Approximate values from a learned model.

Compound, Symmetry, Method, Lightness (L*)
Sc₈OSe₄S₃, R3̄m, ML-DFT (r2SCAN), 73.0